All values below are estimates from a machine-learned model of what the named method would give, not calculations or measurements. Some random noise has been added.

Evaluating the interfacial dopant segregation energy for an extra Pd atom between lattice sites located at the Si (001)/a-Sc0.6La0.4O1.5 boundary (remark: an idealized interface; a learned potential made the glass) with surrogate r2SCAN gives -0.18 eV.
Surrogate r2SCAN predicts the segregation energy (best interface site versus semiconductor bulk, negative values favour pile-up) for Pt at an interstitial site placed at the Y3Au2-on-SiGe (001) interface (remark: an idealized interface) to be -2.5 eV.
Question: For the Tl (hcp)/SiGe (001) heterointerface hosting interstitial N (remark: an idealized interface), what is the interface segregation energy in surrogate r2SCAN? Answer: -1.5 eV.
Note that the surrogate r2SCAN bulk-to-interface transfer energy (dopant energy at the best interface site minus that in the semiconductor) for a substitutional C atom in the interfacial region of Zr3Si2 (U3Si2 type)/Ge (111) (remark: an idealized interface) is -2.4 eV.
In this work, the segregation energy (dopant energy at the best interface site minus that inside the semiconductor) for the N-on-Si substitution at the interface between Y3Si5 (AlB2 type with ordered vacancies) and SiGe (001) (remark: an idealized interface) at the surrogate r2SCAN level is -2.7 eV.
For interstitial Mo at the Si (111) face beneath a layer of VIr (remark: an idealized interface), we find the surrogate r2SCAN interfacial segregation energy (energy at the preferred interface site, taking the semiconductor interior as zero) to be -1.9 eV.
The short answer is that the surrogate r2SCAN segregation energy (negative when the best interface site is more stable than a site inside the semiconductor) for one Au atom in an interstitial position at the Ta (bcc)/Ge (111) interface (remark: an idealized interface) is about -1.59 eV.
The surrogate r2SCAN number for the dopant segregation energy (best interface site relative to the semiconductor interior, negative if the interface is preferred) of one Na atom in an interstitial position at the LaGe/Si (110) interface (remark: an idealized interface) is -1.3 eV.
The segregation energy (negative when the best interface site is more stable than a site inside the semiconductor) for an interstitial Cu atom where Ti2Cu3 (relaxed from COD 1525232) meets Si (110) (remark: an idealized interface), according to surrogate r2SCAN, is -1.9 eV.
Based on surrogate r2SCAN, the bulk-to-interface transfer energy (dopant energy at the best interface site minus that in the semiconductor) for substitutional Mg on the Si site at the Sn/Si (111) interface (remark: an idealized interface) is estimated at -1.5 eV.
In the case of the Zr interstitial where ZrSi2 meets Ge (111) (remark: an idealized interface), the segregation energy (minimum dopant energy over interface sites minus its energy within the semiconductor) from surrogate r2SCAN is -2.2 eV.
If surrogate r2SCAN is used for the B_i defect at the interface of Pd2Ge (Fe2P type) on Si (111) (remark: an idealized interface), the resulting interfacial dopant segregation energy is -2.6 eV.
Within the surrogate r2SCAN approximation, the bulk-to-interface segregation energy for a single Ti interstitial at the interface of a-Al0.6Nd0.4O1.5 on Si (001) (remark: an idealized interface; a learned potential made the glass) takes the value -1.4 eV.
The surrogate r2SCAN prediction for the best-site segregation energy (interface minus semiconductor interior) of an extra Nb atom between lattice sites at the interface of Ga (α-gallium) on Si (001) (remark: an idealized interface) is -1.87 eV.
Result for the a-Al2O3/Si (001) heterointerface hosting substitutional Se (remark: an idealized interface; a learned potential made the glass), surrogate r2SCAN level, interfacial dopant segregation energy: -3.1 eV.
Density functional theory with surrogate r2SCAN puts the interface segregation energy for one Al atom in place of a host Si atom sitting between the Ir film and the Si (111) surface (remark: an idealized interface) at about -1.70 eV.
Our surrogate r2SCAN estimate of the segregation energy (best interface site versus semiconductor bulk, negative values favour pile-up) for an interface between TaSi2 and Ge (111) containing the Zn_i defect (remark: an idealized interface) is -1.7 eV.
